All values below are estimates from a machine-learned model of what the named method would give, not calculations or measurements. Some random noise has been added.

The ML-estimated r2SCAN+rVV10 value of the relaxed separation work for the TiN(001)/Mo₂C(111) interface after the addition of 0.56 ML of H (remark: this method has passed no lab check, and failed one on pairs that react) is 1.5 J/m².
The entry for IrSi(011) coated with Ru(0001), with an amount of O equivalent to 0.58 ML at the boundary (remark: this method has passed no lab check, and failed one on pairs that react) records the ML-estimated r2SCAN+rVV10 impurity-modified work of separation as about 1.52 J/m².
Going by ML-estimated r²SCAN, the impurity-modified work of separation for a layer of TiN(001) on a substrate of C-terminated W₂C(110) with C at a coverage of 0.56 ML sandwiched between them (remark: not checked against measurements) should be about 0.1 J/m².
The entry for a film of W(110) on NbB(010) with C at 1/4 monolayer coverage at the interface (remark: not checked against measurements) records the ML-estimated r²SCAN relaxed work of separation (impurity left on the energetically preferred surface) as 3.9 J/m².
ML-estimated r2SCAN+rVV10 | the Au(001)/PtCoO₂(011̄2) interface with O at 8.1 atoms per nm² (remark: this method has passed no lab check, and failed one on pairs that react) | relaxed adhesion energy (work per area to split the interface, minimized over which surface keeps the impurity) | 1.7 J/m²
Result for Al(001) bonded to LiF(001) with Cl at a dose of 1.3e15 cm^-2 in between (remark: this method failed a lab check: a work of adhesion's change between two substrates), ML-estimated r2SCAN+rVV10 level, relaxed work of separation (cost per unit area of detaching the film, with the impurity on the more favourable face): 0.4 J/m².
In the case of Ru(0001) deposited over P at a coverage of 0.38 ML on B-terminated ZrB₂(0001) (remark: not checked against measurements), the work of separation (relaxed, with the impurity staying on whichever surface gives the lower energy) from ML-estimated r²SCAN is 1.97 J/m².
The ML-estimated r²SCAN result for the work of separation of Pb(001) on LaB₆(111) with 1.67 ML of H where the two meet (remark: not checked against measurements) is about 0.1 J/m².
Turning to PtCoO₂(011̄2) coated with Pt(001), with a sheet density of 1.0e15 F atoms per cm² at the boundary (remark: this method has passed no lab check, and failed one on pairs that react), the ML-estimated r2SCAN+rVV10 work of separation after relaxation amounts to 1.9 J/m².
The ML-estimated r2SCAN+rVV10 number for the relaxed adhesion energy (work per area to split the interface, minimized over which surface keeps the impurity) of the Na(110)/LaAlO₃(112̄0) interface after the addition of Cl impurities at 1.4e15 cm⁻² (remark: this method failed a lab check: a work of adhesion's change between two substrates) is 0.6 J/m².
Entry for Cd(0001) deposited over a sheet density of 1.2e15 Cr atoms per cm² on tetragonal zirconia-structured HfO₂(001) (remark: this method failed a lab check: a work of adhesion's change between two substrates): ML-estimated r2SCAN+rVV10 relaxed separation work = 1.6 J/m².
Checked the ML-estimated r²SCAN interfacial work of separation for the Co(0001)/Si₂N₂O(110) interface with an amount of Cl equivalent to 1/2 ML (remark: not checked against measurements) and got 0.1 J/m².
With the ML-estimated r2SCAN+rVV10 functional, the relaxed separation work (lower of the values for leaving the impurity on the film or on the substrate) for the CuAu(101)-on-Ni₂Si(210) interface carrying an amount of Cl equivalent to 0.83 ML (remark: this method has passed no lab check, and failed one on pairs that react) works out to 1.8 J/m².
The ML-estimated r²SCAN functional places the work of adhesion (energy per area to part the interface into relaxed surfaces, leaving the impurity where the energy is lower) for the Ti(0001)/VSi-terminated V₃Si(001) interface with an amount of H equivalent to 0.93 ML (remark: not checked against measurements) at 3.1 J/m².
